# Neural-network predictions for real and hypothetical materials

We ran ML-r²SCAN+rVV10 on As8Ge8Se69S15 glass (remark: a learned potential made the glass) and found that its density is 3.9 g/cm³.

We ran ML-r²SCAN+rVV10 on 60Y2O3-40TiO2 glass (mol%) (remark: a learned potential made the glass) and found that its density is 4.9 g/cm³.

We ran ML-r²SCAN+rVV10 on Zr15Sb8P77 glass (remark: a learned potential made the glass) and found that its density is 4.0 g/cm³.

When amorphous Sb17S62Te21 is calculated with ML-r²SCAN+rVV10 (remark: a learned potential made the glass), the density is 3.9 g/cm³.

When As15Zn8Sb12Se65 glass is calculated with ML-r²SCAN+rVV10 (remark: a learned potential made the glass), the density is 4.7 g/cm³.

We ran ML-r²SCAN+rVV10 on Si18Ge20Te62 glass (remark: a learned potential made the glass) and found that its density is 4.8 g/cm³.

We ran ML-r2SCAN on glassy Ni40W37P23 (remark: a learned potential made the glass) and found that its density is 12.7 g/cm³.

We ran ML-r²SCAN+rVV10 on Si57S43 glass (remark: a learned potential made the glass) and found that its density is 2.2 g/cm³.

We ran ML-r²SCAN+rVV10 on Al0.97Si0.03O1.238N0.185 glass (remark: a learned potential made the glass) and found that its density is 3.1 g/cm³.

We ran ML-r²SCAN+rVV10 on 71WO3-29MgO glass (mol%) (remark: a learned potential made the glass) and found that its density is 5.4 g/cm³.

We ran ML-r2SCAN on Ni72Te18Mo10 glass (remark: a learned potential made the glass) and found that its density is 8.8 g/cm³.

When 46.1WO3-16.4Ga2O3-15.1In2O3-22.4ZnO glass (mol%) is calculated with ML-r²SCAN+rVV10 (remark: a learned potential made the glass), the density is 6.1 g/cm³.

When 63SiO2-30GeO2-7ZrO2 glass (mol%) is calculated with ML-r²SCAN+rVV10 (remark: a learned potential made the glass), the density is 2.8 g/cm³.

When As26Se74 glass is calculated with ML-r²SCAN+rVV10 (remark: a learned potential made the glass), the density is 4.3 g/cm³.

When B0.68Y0.18Mg0.14O1.04N0.26 glass is calculated with ML-r²SCAN+rVV10 (remark: a learned potential made the glass), the density is 3.0 g/cm³.

When 77.3ZrO2-10.4P2O5-7.4Al2O3-4.9Y2O3 glass (mol%) is calculated with ML-r²SCAN+rVV10 (remark: a learned potential made the glass), the density is 4.7 g/cm³.